Neural-network predictions for materials that may not exist (not calculations):

crystal	functional	remark	result
GaAs0.125Sb0.875/AlAs0.75Sb0.25 on InP(110)	ML-HSE06 + SOC	this method failed a lab check	VBM of the first layer relative to the second layer 1.01 eV
MgSc$_{2}$S$_{4}$(110) [Fd$\bar{3}$m]/Ba$_{2}$ZrS$_{4}$(001) [I4/mmm] interface	ML-r²SCAN+rVV10 with HSE06 band edges	-	VBM of the film relative to the substrate -0.66 eV
monolayer InSe contacted by RuO$_{2}$(110)	ML-r²SCAN+rVV10	-	W$_{ad}$ (unrelaxed) 0.35 J m-2
B$_{27}$S$_{14}$Se$_{59}$ glass	ML-r²SCAN+rVV10	a learned potential made the glass	mass density 3.40 g/cm3